Properties predicted by machine learning for known or invented materials (not calculations)

formula	space group	functional	result
TmScTlAgSe4	C2/c, no. 15	ML-r2SCAN+rVV10 shifted to the HSE06 gap	static refractive index n(0) 2.9
Pr4Ga11Co3O24	P2_1, no. 4	ML-r2SCAN+U	E(next same-spin CB) − E(lowest CB) 0.3 eV
Mo8Ge	I4/mmm, no. 139	ML-r2SCAN meta-GGA	cohesive energy per atom 5.4 eV/atom
CeCo3N2	P6/mmm, no. 191	ML-r2SCAN meta-GGA	root-mean-square Fermi velocity 1.9 ×10⁵ m/s